In place of calculations or measurements, all entries below give a machine-learned model's estimate of what the named method would yield. Some random noise has been added.

As for Pt(111) deposited over 9.5 atoms/nm² of Cl on Ga2O3(100) (β-gallia structure) (remark: not checked against measurements), the work of separation (relaxed separated slabs minus the joined interface, per unit area, with the impurity on its preferred side) with ML-estimated r2SCAN comes out at 0.17 J/m2.
The short answer is that the ML-estimated r2SCAN relaxed work of separation for NiAl(110)/Ta-ended Ta2B(001) (CuAl2 structure) with an amount of O equivalent to 3/4 ML between film and substrate (remark: not checked against measurements) is 0.77 J/m2.
For the work of separation (relaxed, with the impurity staying on whichever surface gives the lower energy) for N-ended TaN(11-21) (ε-TaN structure) covered first with S impurities at 2.9e14 cm⁻² and then with NiAl(110) (remark: not checked against measurements), the ML-estimated r2SCAN value is 1.0 J/m².
Method: ML-estimated r2SCAN; property: film-substrate work of separation (including relaxation, with the impurity remaining on the surface where it is more stable); structure: an interface holding 14.5 atoms/nm² of C between Co(0001) and TiO2-ended cubic perovskite-type SrTiO3(001) (remark: not checked against measurements); value: about 0.53 J/m².
In the ML-estimated r2SCAN+rVV10 description of the interface between Fe(110) and CaO(001) (rock salt structure) containing Cr impurities at 8.8e14 cm⁻² (remark: this method failed a lab check: a work of adhesion's change between two substrates), the interfacial work of separation is 2.2 J/m².
Our ML-estimated r2SCAN estimate of the work of separation after relaxation for the interface between Zn(0001) and CrB-type NbB(111) containing 3.6e14 atoms/cm² of Si (remark: not checked against measurements) is 1.7 J/m2.
Applied to an interface holding 2.1 atoms/nm² of S between Au(001) and TaN-ended ε-Fe2N-type Ta2N(10-11) (remark: this method has passed no lab check, and failed one on pairs that react), ML-estimated r2SCAN+rVV10 gives the relaxed adhesion energy (work per area to split the interface, minimized over which surface keeps the impurity) as 1.67 J/m².
The film-substrate work of separation (including relaxation, with the impurity remaining on the surface where it is more stable) for Mo(110) on V-ended V3Si(001) (A15 structure) with 5.7 H atoms per square nanometre where the two meet (remark: this method has passed no lab check, and failed one on pairs that react), according to ML-estimated r2SCAN+rVV10, is 3.8 J/m².
We consider the Nb(110)/LiF(110) (rock salt structure) stack with 11.9 atoms of Cl per square nanometre between the layers (remark: not checked against measurements), for which the ML-estimated r2SCAN work of separation (relaxed separated slabs minus the joined interface, per unit area, with the impurity on its preferred side) is 0.0 J/m2.
Evaluating the separation energy per unit area (after relaxation, impurity kept on the side that minimizes the energy) for an interface holding 1.0e15 B atoms per square centimetre between Ru(0001) and MgO(110) (rock salt structure) (remark: this method failed a lab check: a work of adhesion's change between two substrates) with ML-estimated r2SCAN+rVV10 gives about 3.4 J/m².
This section concerns the Ni(111)/baddeleyite-type HfO2(001) junction incorporating O impurities at 1.1e15 cm⁻² (remark: not checked against measurements), whose relaxed adhesion energy (work per area to split the interface, minimized over which surface keeps the impurity) in ML-estimated r2SCAN is 0.3 J/m².
For a system consisting of the Pd(111)/polar orthorhombic hafnia-type HfO2(210) interface after the addition of an amount of F equivalent to 0.50 ML (remark: this method failed a lab check: a work of adhesion's change between two substrates), the ML-estimated r2SCAN+rVV10 relaxed work of adhesion is about 1.5 J/m².
For Au(111) on YVO4(100) (zircon structure) with C at 0.67 monolayer coverage between them (remark: not checked against measurements), we find the ML-estimated r2SCAN work of separation to be 0.0 J/m².
The table lists the ML-estimated r2SCAN+rVV10 relaxed adhesion energy (work per area to split the interface, minimized over which surface keeps the impurity) for Ir(111) on Ru-ended caesium chloride-type RuSi(111) with B at a coverage of 0.71 ML where the two meet (remark: this method has passed no lab check, and failed one on pairs that react) as about 4.61 J/m².
The work of separation (relaxed, with the impurity staying on whichever surface gives the lower energy) obtained with ML-estimated r2SCAN for the W(110)/rhombohedral perovskite-type LaAlO3(11-20) boundary decorated with N at a dose of 8.7e14 cm^-2 (remark: not checked against measurements) is 0.9 J/m².
The ML-estimated r2SCAN+rVV10 value of the work of separation after relaxation for NiAl(110) on V2C(111) (ζ-Fe2N structure) with H at an areal density of 4.5 nm^-2 where the two meet (remark: this method has passed no lab check, and failed one on pairs that react) is about 2.67 J/m².
